Formula	Space group	Case	Theory	Result
Cs2AuCl	Cmcm, orthorhombic	-	ML-HSE	predicted minimum direct band gap 1.10 eV
Y2Ru2Sb2C	C2/m	-	ML-r²SCAN	longitudinal sound velocity vL 4.66 km/s
Ni29Tl7	Pmm2	-	ML-r²SCAN	magnitude of the spin polarization at the Fermi level 60.2 %
Pt5NiSb4	I4/mmm	-	ML-r²SCAN	reflectance at the dip 53.9 %
CaCuTi(AsO4)3	R3c, rhombohedral	-	ML-r2SCAN shifted to the HSE06 gap	589 nm birefringence 0.041
Nb6NiHf	Pm-3, cubic	-	ML-r²SCAN	plasmonic FOM (−Re ε/Im ε) at 633 nm 0.33
P-62m Pd2Ge(10-10) on Fm-3m SrF2(111)	-	-	ML-r2SCAN+rVV10	smallest cross-interface atomic separation 2.20 Å
YAu2	I4/mmm, tetragonal	V_{Y}[0] center, Y-rich regime	ML-r²SCAN	net magnetic moment change Δμ 0.00 μB
Sr3Al3As2P3	P-1, triclinic	-	ML-r2SCAN with spin–orbit coupling	r²SCAN bandgap including SOC 1.52 eV
Ca3Y4Si4	Immm	-	ML-r²SCAN	K 55 GPa
RbLuO2 (0001) [R-3m] on an Al2O3 (0001) [R-3c] substrate	-	-	ML-r2SCAN+rVV10 with HSE06 band edges	band offset CBM(RbLuO2) − CBM(Al2O3) -0.50 eV
InSbSe3	Pnma	(001) surface	ML-r2SCAN+rVV10	isotropic surface stress f (tensile positive) 0.20 N/m